Estimated by a model fitted to DFT

ML-predicted r2SCAN+rVV10 gives the ZrNi3(0001)/YPd3(111) interface a work of separation of 3.32 J/m².
ML-predicted r2SCAN+rVV10 gives the Mg(10-10)/ZrMo2(110) interface a work of separation of 2.6 J/m².
ML-predicted r2SCAN+rVV10 predicts that the Ni2In3(01-11)/AuSn4(110) interface has a work of separation of 1.52 J/m².
ML-predicted r2SCAN+rVV10 gives Pm-3m TbHg(110) on P42/mnm CrO2(110) a work of separation of 3.59 J/m².
ML-predicted r2SCAN+rVV10 predicts that the KH(110)/FeSe2(101) interface has a work of separation of 0.38 J/m².
ML-predicted r2SCAN+rVV10 gives the ZrTe(10-10)/Bi2O2Te(101) interface (remark: this method failed a lab check: work of separation) a work of separation of 0.34 J/m².
ML-predicted r2SCAN+rVV10 gives the Mo3Te4(01-12)/TbZn(110) interface a work of separation of 1.83 J/m².
ML-predicted r2SCAN+rVV10 predicts that the Ta2N(11-2-1)/Ru(0001) interface has a work of separation of 4.91 J/m².
ML-predicted r2SCAN+rVV10 gives the Ti5Se4(110)/LuMg(100) interface a work of separation of 1.77 J/m².
ML-predicted r2SCAN+rVV10 gives RuAl(110) bonded to N-terminated MoN(11−20) (remark: this method has passed no lab check, and failed one on pairs that react) a work of separation of 2.65 J/m².
ML-predicted r2SCAN+rVV10 predicts that the W2C(010)/TaB2(0001) interface has a work of separation of 5.57 J/m².
ML-predicted r2SCAN+rVV10 predicts that the Pt2Ge3(100)/BaPbO3(110) interface (remark: this method failed a lab check: work of separation) has a work of separation of 2.25 J/m².
ML-predicted r2SCAN+rVV10 predicts that the SrHfO3(010)/rhombohedral CuAlO2(01-12) interface has a work of separation of 1.77 J/m².
ML-predicted r2SCAN+rVV10 gives the MnF2(100)/Sc2Si2O7(010) interface a work of separation of 0.88 J/m².
ML-predicted r2SCAN+rVV10 gives Pm-3m YPd3(111) on Cmcm CrB(021) a work of separation of 4.33 J/m².
ML-predicted r2SCAN+rVV10 predicts that the TbTe(100)/YPd3(100) interface has a work of separation of 2.24 J/m².
ML-predicted r2SCAN+rVV10 gives the Ba2TiO4(010)/AlN(10-10) interface a work of separation of 1.28 J/m².
ML-predicted r2SCAN+rVV10 predicts that the ZrTe(11-20)/ThO2(110) interface (remark: this method failed a lab check: work of separation) has a work of separation of 0.88 J/m².
ML-predicted r2SCAN+rVV10 gives the Ti5Al2C3(0001)/TbTe(100) interface a work of separation of 2.14 J/m².
ML-predicted r2SCAN+rVV10 gives the MgBe2N2(10-11)/TlInTe2(110) interface a work of separation of 0.38 J/m².
ML-predicted r2SCAN+rVV10 gives the Cu(111)/Sb2S3(100) interface (remark: this method failed a lab check: work of separation) a work of separation of 1.03 J/m².
ML-predicted r2SCAN+rVV10 gives the ZrSi2(001)/MgSe(100) interface (remark: this method failed a lab check: work of separation) a work of separation of 0.8 J/m².
ML-predicted r2SCAN+rVV10 gives the AlB2(10-11)/TiRu(100) interface a work of separation of 4.28 J/m².
ML-predicted r2SCAN+rVV10 predicts that the ZnTe(110)/Mg2NF(001) interface has a work of separation of 0.48 J/m².